Estimated by a model fitted to DFT

monoclinic HfO2, Cu replacing a Hf atom paired with substitutional Lu on the Hf sublattice by ML-estimated HSE06 → pair binding energy (Cu_Hf(-2) + Lu_Hf(-1) → Cu_Hf–Lu_Hf(-3)) -0.14 eV